Compound & Symmetry & Method & Remark & Result \\
\hline
Ti$_{13}$Ge$_{2}$O$_{30}$ & Pmmm & ML-r²SCAN & - & formation energy per atom -3.12 eV atom⁻¹ \\
CoCdGa & Pmmm & ML-r²SCAN & - & bulk modulus 92 GPa \\
BL As$_{2}$S$_{3}$ (SG #2) & - & ML-r²SCAN+rVV10 & this method failed a lab check & work of separation W$_{sep}$ 0.261 J/m2 \\
Y$_{4}$Sc$_{3}$ZnCu$_{9}$Sn$_{3}$ & Cmcm & ML-r²SCAN & - & estimated electronic band gap 0.00 eV \\
La$_{2}$MnNiTe$_{5}$ & Cmc2$_{1}$ & ML-HSE & - & estimated electronic band gap 0.00 eV \\
La$_{3}$Co$_{2}$Ga$_{7}$ & C2/c & ML-r²SCAN & - & bulk modulus 77 GPa \\
Cs$_{3}$LaTl$_{10}$SnCl$_{18}$ & C2 & ML-r²SCAN+rVV10 & - & estimated electronic band gap 3.26 eV \\
Mg2La on N-terminated diamond(110) & - & ML-r²SCAN & - & energy per unit interface area 4.24 J/m2 \\
Hf$_{20}$Mg$_{2}$Pb$_{6}$N$_{19}$ ($\bar{1}$11) & P$\bar{1}$ & ML-r²SCAN & - & electron work function 3.33 eV \\
Co$_{5}$Cr$_{3}$O$_{16}$ & Cm & ML-HSE & - & estimated electronic band gap 1.39 eV \\
TiIrZn (210) & Pnma & ML-r²SCAN & - & electron work function 4.37 eV \\
a-HfO$_{2}$ with a crystalline Zr$_{3}$MoC$_{4}$ overlayer & - & ML-r²SCAN & a learned potential made the glass & unrelaxed work of separation 1.80 J/m2 \\
ZnO(0001) covered by Zr$_{2}$Ag & - & ML-r²SCAN & - & energy per unit interface area -4.77 J/m2 \\
a-Si$_{0.79}$B$_{0.21}$O$_{1.474}$N$_{0.281}$ & - & ML-r²SCAN+rVV10 & a learned potential made the glass & mass density (ρ) 2.24 g/cm^3 \\
amorphous Sb45S41Te14 & - & ML-r²SCAN+rVV10 & a learned potential made the glass & energy of formation ΔE$_{f}$ -0.12 eV atom⁻¹ \\
Sc4SnSbTe4S & P1 & ML-r²SCAN+rVV10 & - & ħω_p 2.09 eV \\